Estimates for ideal, clean interfaces

surrogate r2SCAN+rVV10 gives Bi (0001) on an YSF (0001) substrate (remark: this method failed a lab check: work of separation) an interface separation energy of 0.29 J m⁻².

surrogate r2SCAN+rVV10 gives FePt (001) on a CaSe (100) substrate (remark: this method failed a lab check: work of separation) an interface separation energy of 1.3 J m⁻².

surrogate r2SCAN+rVV10 predicts that LiF (100) on a CuGaSe2 (110) substrate has an interface separation energy of 0.2 J m⁻².

surrogate r2SCAN+rVV10 predicts that I4/mcm V5Si3(101) on P63/mmc Ti2GaN(0001) has an interface separation energy of 4.59 J m⁻².

surrogate r2SCAN+rVV10 predicts that Hf2Ge (101) on a Cs2HgO2 (001) substrate (remark: this method failed a lab check: work of separation) has an interface separation energy of 1.62 J m⁻².

surrogate r2SCAN+rVV10 gives Li2O (111) with an Ir (001) overlayer (remark: this method failed a lab check: a work of adhesion's change between two substrates) a work of interfacial separation per unit area of 1.06 J m⁻².

surrogate r2SCAN+rVV10 predicts that Pt2Si (112) on a Bi2O2Te (103) substrate (remark: this method failed a lab check: work of separation) has an interface separation energy of 1.3 J m⁻².

surrogate r2SCAN+rVV10 gives Pbam Y4C5(010) on P63/mmc Li3P(10-10) (remark: this method failed a lab check: work of separation) an interface separation energy of 1.29 J m⁻².

surrogate r2SCAN+rVV10 predicts that CrB (010) on a TiO2 (110) (P4_2/mnm) substrate (remark: this method failed a lab check: work of separation) has an interface separation energy of 2.19 J m⁻².

surrogate r2SCAN+rVV10 predicts that SrMg (100) on an ErMg (110) substrate has an interface separation energy of 1.54 J m⁻².

surrogate r2SCAN+rVV10 predicts that Cr5B3 (001) on a LaMg2 (100) substrate has an interface separation energy of 3.03 J m⁻².

surrogate r2SCAN+rVV10 gives Mo5Si3 (110) on a RuB2 (001) substrate an interface separation energy of 4.65 J m⁻².

surrogate r2SCAN+rVV10 predicts that ZnSnAs2 (100) on a VFeSb (100) substrate has an interface separation energy of 2.45 J m⁻².

surrogate r2SCAN+rVV10 predicts that Ta2Se3 (10-1) on a ZrIr3 (110) substrate has an interface separation energy of 2.1 J m⁻².

surrogate r2SCAN+rVV10 gives HgIn (01-12) on a BaO (100) substrate (remark: this method failed a lab check: work of separation) an interface separation energy of 0.76 J m⁻².

surrogate r2SCAN+rVV10 gives Ti2InN (0001) on a La2O2Se (0001) substrate (remark: this method failed a lab check: work of separation) an interface separation energy of 1.93 J m⁻².

surrogate r2SCAN+rVV10 gives Rh (100) on an AlP (110) substrate (remark: this method failed a lab check: work of separation) an interface separation energy of 3.67 J m⁻².

surrogate r2SCAN+rVV10 gives CdSiAs2 (110) on a GeS (100) substrate an interface separation energy of 0.3 J m⁻².

surrogate r2SCAN+rVV10 gives Fm-3m GeTe(111) on Fm-3m Cs2SnCl6(110) an interface separation energy of 0.18 J m⁻².

surrogate r2SCAN+rVV10 gives SrF2 (111) with an Al3Sc (111) overlayer (remark: this method failed a lab check: a work of adhesion's change between two substrates) a work of interfacial separation per unit area of 0.43 J m⁻².

surrogate r2SCAN+rVV10 predicts that MnPt (001) on a CuAl (001) substrate has an interface separation energy of 3.66 J m⁻².

surrogate r2SCAN+rVV10 gives V5Si3 (100) on an Ir (100) substrate an interface separation energy of 6.04 J m⁻².

surrogate r2SCAN+rVV10 predicts that Fm-3m Pt(111) on P21/c MoO2(010) has an interface separation energy of 1.95 J m⁻².

surrogate r2SCAN+rVV10 gives Fd-3m SrPd2(110) on Fd-3m PrPt2(110) an interface separation energy of 3.23 J m⁻².

surrogate r2SCAN+rVV10 gives Cu (100) on a rhombohedral Ga2O3 (0001) substrate (remark: this method failed a lab check: work of separation) an interface separation energy of 1.4 J m⁻².

surrogate r2SCAN+rVV10 predicts that Ti5Se4 (110) on a NaH (100) substrate (remark: this method failed a lab check: work of separation) has an interface separation energy of 0.77 J m⁻².

surrogate r2SCAN+rVV10 predicts that TaB (111) with a Sr (111) overlayer (remark: this method has passed no lab check, and failed one on pairs that react) has a work of interfacial separation per unit area of 2.07 J m⁻².

surrogate r2SCAN+rVV10 predicts that Nb3Au (100) on a LaH2 (110) substrate has an interface separation energy of 1.97 J m⁻².

surrogate r2SCAN+rVV10 predicts that Ga (001) on a Pt3Ge2 (100) substrate has an interface separation energy of 2.72 J m⁻².

surrogate r2SCAN+rVV10 gives NbSi2 (0001) on a La4Ti3O12 (0001) substrate (remark: this method failed a lab check: work of separation) an interface separation energy of 1.13 J m⁻².

surrogate r2SCAN+rVV10 predicts that YAlO3 (001) with a Pd (111) overlayer (remark: this method failed a lab check: a work of adhesion's change between two substrates) has a work of interfacial separation per unit area of 1.5 J m⁻².

surrogate r2SCAN+rVV10 predicts that YScO3 (001) on a Mg2Si (110) substrate has an interface separation energy of 1.44 J m⁻².